ML-r²SCAN predicts that SrN$_{2}$O$_{6}$ in C222 has a r2SCAN gap without the coupling of 3.78 eV.

ML-r²SCAN predicts that Al$_{2}$Ga$_{2}$TeAs$_{2}$Se$_{9}$ in C2 has a r2SCAN gap without the coupling of 1.40 eV.

ML-r²SCAN predicts that Na2BaCeTe4 in P2/m has a r2SCAN gap without the coupling of 0.51 eV.

ML-r²SCAN predicts that SrAu$_{2}$CdS$_{4}$ in I222 has a r2SCAN gap without the coupling of 0.94 eV.

ML-r²SCAN predicts that Sr$_{4}$As$_{2}$O in P2$_{1}$/m has a r2SCAN gap without the coupling of 1.01 eV.

ML-r²SCAN gives YSc$_{3}$C$_{2}$S$_{2}$ in P3m1 a r2SCAN gap without the coupling of 0.17 eV.

ML-r²SCAN predicts that GeN$_{2}$H$_{4}$Te in P2$_{1}$ has a r2SCAN gap without the coupling of 2.12 eV.

ML-r²SCAN gives CsKAuP in P2$_{1}$/m a r2SCAN gap without the coupling of 0.96 eV.

ML-r²SCAN predicts that Bi2HgTe4 in C2/m has a r2SCAN gap without the coupling of 0.71 eV.

ML-r²SCAN gives KAg$_{4}$SbPS$_{7}$ in Pnnm a r2SCAN gap without the coupling of 0.90 eV.

ML-r²SCAN predicts that LiNbO$_{3}$ in R3m has a r2SCAN gap without the coupling of 3.61 eV.

ML-r²SCAN gives TlInK$_{2}$Cl$_{8}$ in P$\bar{3}$ a r2SCAN gap without the coupling of 2.39 eV.

ML-r²SCAN gives BaCaGe2O6 in Cmcm a r2SCAN gap without the coupling of 2.99 eV.

ML-r²SCAN gives SrBi$_{3}$P$_{3}$O$_{14}$ in P1 a r2SCAN gap without the coupling of 2.49 eV.

ML-r²SCAN predicts that C$_{11}$H$_{9}$F$_{2}$PO$_{3}$ in P2$_{1}$ has a r2SCAN gap without the coupling of 3.86 eV.

ML-r²SCAN gives Mg$_{2}$SiF$_{6}$ in P$\bar{3}$m1 a r2SCAN gap without the coupling of 4.41 eV.

ML-r²SCAN predicts that Na$_{2}$Mg$_{2}$OSe$_{2}$ in C2/m has a r2SCAN gap without the coupling of 3.16 eV.

ML-r²SCAN gives NaEr$_{3}$Zn$_{3}$Ag$_{2}$F$_{18}$ in P$\bar{3}$1c (remark: 4f levels left out) a r2SCAN gap without the coupling of 3.20 eV.

ML-r²SCAN gives RbNa$_{3}$MgZn$_{3}$Cl$_{12}$ in R$\bar{3}$ a r2SCAN gap without the coupling of 4.96 eV.

ML-r²SCAN predicts that AgSb(PO$_{4}$)$_{2}$ in R$\bar{3}$ has a r2SCAN gap without the coupling of 2.76 eV.

ML-r²SCAN gives CsNaLuTl2I3Cl8 in Cm a r2SCAN gap without the coupling of 1.39 eV.

ML-r²SCAN gives Mg$_{2}$Ta$_{4}$Ni$_{3}$O$_{15}$ in Fmmm a r2SCAN gap without the coupling of 2.30 eV.

ML-r²SCAN predicts that Tl6SnBr8 in R-3 has a r2SCAN gap without the coupling of 2.82 eV.

ML-r²SCAN gives C20H36BrCuN4 in I-4m2 a r2SCAN gap without the coupling of 3.71 eV.

ML-r²SCAN predicts that CsNaO in P4/nmm has a r2SCAN gap without the coupling of 2.82 eV.

ML-r²SCAN gives Pa$_{2}$OF$_{8}$ in C2/m a r2SCAN gap without the coupling of 3.82 eV.

ML-r²SCAN predicts that Rb$_{4}$UO$_{5}$ in I4/m has a r2SCAN gap without the coupling of 2.32 eV.

ML-r²SCAN gives Cs$_{6}$NbAs$_{3}$O in P2$_{1}$3 a r2SCAN gap without the coupling of 1.48 eV.

ML-r²SCAN gives K$_{7}$Li$_{7}$As$_{4}$H$_{2}$ in R$\bar{3}$m a r2SCAN gap without the coupling of 1.78 eV.

ML-r²SCAN predicts that K13InAu3CO15 in R3m has a r2SCAN gap without the coupling of 0.49 eV.

ML-r²SCAN predicts that K3SrAs2 in Immm has a r2SCAN gap without the coupling of 0.55 eV.

ML-r²SCAN gives Fr$_{2}$RbTlBr$_{6}$ in Fm$\bar{3}$m a r2SCAN gap without the coupling of 1.89 eV.